* SrLaFeTaO6 in Pc, monoclinic: ML-r²SCAN+rVV10 hole mass 17 m_e
* SrZn(SeO3)2 in P21/c: ML-DFT-r2SCAN hole mass 7 m_e
* RhO(OH) in Pmn21: ML-DFT-r2SCAN hole mass 2.3 m_e
* CaMgZnAs2 in P3m1, trigonal: ML-r²SCAN+rVV10 hole mass 0.4 m_e